Estimates, from a fitted model

# ML-estimated modulus of elasticity [GPa]; ML-estimated melting point [K]; ML-estimated average atomic volume [Å³/atom]; ML-estimated thermal conductivity κ [W m⁻¹ K⁻¹]; ML-estimated modulus of compression [GPa]
titanium tungsten carbide (Ti₀.₈₇W₀.₁₃C) 486 3110 10.37 29.7 260
LuI₃O₉ 57 894 15.03 1.21 41
scandium calcium chromium oxide (Sc₀.₉₈Ca₀.₀₂CrO₃) 273 2513 10.04 4.97 210
Ca2.16Eu1.84In3Ge4 67 1183 25.6 1.94 45
Pt₈Cu₅ intermetallic 205 1573 13.88 74 230
iron aluminum carbide (Fe₂AlC) 243 1675 10.54 17.9 180
NbN0.5586C0.4214 [Fm-3m] 464 3030 10.74 52 310
niobium iron carbide (Nb₂Fe₂C₃) [C2/m, No. 12] 341 2113 10.43 11.5 260
Re₀.₂Fe₀.₈ intermetallic 273 1694 12.14 17.6 210
P2S3 27.0 576 23.1 2.91 14
AlPH₁₂C₃ 12.8 306 10.68 2.20 8
KFePO₄ 72 1252 13.82 2.50 55
TbCoCu 88 1136 16.86 11.2 90
Al₆Cr₃C₉N₁₁ 140 1389 12.16 8.3 90
thulium phosphide (Tm₂P₅) [C2/c, No. 15] 121 1592 19.40 3.19 80
titanium vanadium carbide (Ti₀.₈₄V₀.₁₆C) 467 2992 10.21 30.9 250
WGa₂ intermetallic 194 1465 15.54 13.4 160
TiCoNi intermetallic 201 1429 12.50 12.8 180
LiCuPO₄ 115 1166 10.32 3.80 73
Pt0.8Rh0.2 200 1820 14.79 54 270
Mn7Nb3C7O3 272 1952 10.26 10.0 200
SiZr₃C₂ 298 2744 14.82 27.8 170
copper antimonide (CuSb₂) 85 763 22.9 26.1 71
AlOSc2 182 1983 15.78 24.5 110